Rough figures, taken from calculations and perturbed at random.

The value we adopt for the approximate DFT-HSE06 ΔE (main interface site → interstitial site in Ge interior) of interfacial Na_i in GaAs/Ge(001) (sheet concentration of 1.55×10¹⁴ atoms/cm²) is 0.06 eV.
For the manganese–vacancy pair moving on the gold sublattice in gold (Fm-3m, fcc), the vacancy formation energy (VFE) expected from approximate DFT-r2SCAN is 0.4 eV.
The approximate PBE0 result for the binding energy Eb ((N_O–Sn_In)^{•••••} formed from N_O^{••••} + Sn_In^{•}, isolated defects minus complex) of substitutional tin on the indium site paired with substitutional nitrogen on the oxygen site (Sn_In–N_O) in bixbyite indium oxide (remark: N_O–Sn_In(+5) has rearranged away from the named sites; the host may rearrange around N_O–Sn_In(+5); N_O–Sn_In(+5) may not be converged) is -2.06 eV.
[approximate DFT-HSE06] The bulk-to-interface segregation energy ΔE_seg (In0.5Al0.5As bulk reference) for sulfur occupying the arsenic site at the boundary between the In0.5Al0.5As layer and the underlying In0.5Ga0.5As(001) (sheet concentration of 1.44×10¹⁴ atoms/cm²) is -0.04 eV.
